ML-r²SCAN predicts that amorphous B57Ti43 oxynitride with 11% N (remark: a learned potential made the glass) has a static dielectric constant of 12.0.
ML-r2SCAN0 predicts that YbYO₂(O₂) in Cm, monoclinic has a static dielectric constant of 11.0.
ML-r2SCAN with hybrid band edges predicts that amorphous MgGeO₃ on a MoS₂ monolayer substrate (remark: a learned potential made the glass; this method failed a lab check) has an electron barrier of 1.62 eV.
ML-r2SCAN with HSE06 band edges predicts that Mo_Nb in double perovskite Sr₂LuNbO₆ (remark: further charges may be stable) has a transition level above valence band (+1/0) of 3.53 eV.
ML-r2SCAN+rVV10 predicts that Ta₃SBr₇ in P2₁, monoclinic has an estimated band gap of 0.92 eV.
ML-r²SCAN gives ScNi₂Al in I4/mmm, tetragonal a resistivity at 300 K of 14.8 μΩ cm.
ML-r2SCAN+rVV10 with HSE06 band edges predicts that P-6m2 WC(10-10) on Pmc21 AlGaN2(010) [wurtzite (10-10)] (remark: this method failed a lab check) has an electron barrier of 1.66 eV.
ML-r²SCAN predicts that BaSrPb₂O₆(100) in Pmn2₁, orthorhombic (from the bulk band edges) has an ionization potential of 5.44 eV.
ML-r²SCAN gives crystalline W₃HfC₄/amorphous ZrO₂, interfacial oxygen 4.5 nm⁻² (remark: a learned potential made the glass) a unrelaxed work of separation of 3.46 J/m².
ML-r2SCAN with HSE06 band edges predicts that TiPt₈ deposited on Si(001) (remark: this method failed a lab check) has an electron barrier of 0.64 eV.
ML-r²SCAN gives Cs₆Rb₄Zr₅Cl₂₀F₁₀ in P1, triclinic a static dielectric constant of 6.25.
ML-r2SCAN+rVV10 gives thorium(II) chloride(0001) in P6₃/mmc, hexagonal an ionization potential of 4.00 eV.
ML-r2SCAN+rVV10 with HSE06 band edges gives Hᵢ in copper(I) tetrathiomolybdate in P4̄2m, tetragonal (remark: further charges may be stable) a transition level above valence band (+1/0) of 0.95 eV.
ML-r2SCAN+U gives CoMn₂ZrO₄ in Cm, monoclinic (absolute temperature 300 K) an isotopically pure lattice thermal conductivity of 5.3 W/(m K).
ML-r2SCAN+rVV10 predicts that La₀.₃₅Si₀.₃₆B₀.₂₉Ox glass (remark: a learned potential made the glass) has a density of 4.05 g/cm³.
ML-r2SCAN+rVV10 gives C₂₀H₂₀CoN₆O₁₀ in P1̄, triclinic an estimated band gap of 1.57 eV.